Learned estimates of DFT results:

| crystal | space group | method | shear modulus [GPa] |
|---|---|---|---|
| hexagonal GeLaPd | P63/mmc | ML-DFT-r2SCAN | 25.2 |